- CaAs2Se4 in P21/c, F(Se): ML-HSE06 hybrid DFT (remark: further charges may be stable) E(+1/0) - E_VBM 0.8 eV
- TiTb2CaO6 in R3, v(O): ML-r2SCAN with HSE06 band edges (remark: further charges may be stable; 4f levels left out) E(+1/0) - E_VBM 4.2 eV
- Ag2SiP2 in I-42d, Se(P): ML-r2SCAN with HSE06 band edges (remark: further charges may be stable) E(+1/0) - E_VBM 0.8 eV
- ZnH2Se2O6 in P21/c, Cl(O): ML-DD-RSH-CAM (remark: further charges may be stable) E(+1/0) - E_VBM 4.2 eV
- ordered BeSiAs0.5P1.5 in C2, Cr(Be): ML-HSE06 hybrid DFT (remark: further charges may be stable) E(+1/0) - E_VBM 0.6 eV
- KFe3F10 in Fm-3m, F vacancy: ML-HSE06 hybrid DFT (remark: further charges may be stable) E(+1/0) - E_VBM 4.1 eV
- BaMg(CO3)2 in R-3c, I on O's site: ML-r2SCAN with HSE06 band edges (remark: further charges may be stable) E(+1/0) - E_VBM 3.6 eV
- B2O3 in Fd-3m, Li(i): ML-r2SCAN with HSE06 band edges (remark: further charges may be stable) E(+1/0) - E_VBM 7.8 eV
- Ga2SrSi2O8 in C2/c, P(Si): ML-r2SCAN with HSE06 band edges (remark: further charges may be stable) E(+1/0) - E_VBM 5.3 eV
- Sb8O8BrCl3F4 in Pm, Br(O): ML-HSE06 hybrid DFT (remark: further charges may be stable) E(+1/0) - E_VBM 2.6 eV
- Rb2Te in Fm-3m, Rb(i): ML-DD-RSH-CAM (remark: further charges may be stable) E(+1/0) - E_VBM 3.9 eV
- VAl38N39 in Cm, Si(Al): ML-r2SCAN with HSE06 band edges (remark: further charges may be stable) E(+1/0) - E_VBM 3.0 eV
- ordered InAs0.875P0.125 in F-43m, Si(As): ML-r2SCAN+rVV10 with HSE06 band edges (remark: further charges may be stable) E(+1/0) - E_VBM 0.0 eV
- La9LuGa3Sb3O27 in I-43m, Sb on O's site: ML-r2SCAN with HSE06 band edges (remark: further charges may be stable) E(+1/0) - E_VBM 3.1 eV
- GaAlP2 in R3m, Si on Al's site: ML-r2SCAN with HSE06 band edges (remark: further charges may be stable) E(+1/0) - E_VBM 2.2 eV
- Ba2GeTe2Se2 in P21/m, Sb on Ge's site: ML-r2SCAN+rVV10 with HSE06 band edges (remark: further charges may be stable) E(+1/0) - E_VBM 0.6 eV
- SrGe2(RhO4)2 in P21/c, Rh vacancy: ML-r2SCAN with HSE06 band edges (remark: further charges may be stable) E(+1/0) - E_VBM 0.4 eV
- C7H3CdNO4 in P21/c, C(i): ML-HSE06 hybrid DFT (remark: further charges may be stable) E(+1/0) - E_VBM 2.1 eV
- WCa3O6 in R-3, H(i): ML-HSE06 hybrid DFT (remark: further charges may be stable) E(+1/0) - E_VBM 3.8 eV
- ZrSr6O8 in Fm-3m, Nb(Zr): ML-DD-RSH-CAM (remark: further charges may be stable) E(+1/0) - E_VBM 5.4 eV
- Ag2O in Fm-3m, Ag(i): ML-DD-RSH-CAM (remark: further charges may be stable) E(+1/0) - E_VBM 1.3 eV
- WO8P2 in C2/m, Nb(W): ML-DD-RSH-CAM (remark: further charges may be stable) E(+1/0) - E_VBM 1.6 eV
- Zn2OS in I-42d, F(O): ML-HSE06 hybrid DFT (remark: further charges may be stable) E(+1/0) - E_VBM 2.5 eV
- TiBa2Se4 in P21/m, Ti(i): ML-HSE06 hybrid DFT (remark: further charges may be stable) E(+1/0) - E_VBM 2.2 eV